# Approximate values from a learned model

Within ML-HSE06+SOC, In0.75Ga0.25As0.6875P0.3125/GaAs0.5Sb0.5 on GaSb(110) (remark: this method failed a lab check) is found to have a valence band offset of In0.75Ga0.25As0.6875P0.3125 with respect to GaAs0.5Sb0.5 of -0.42 eV.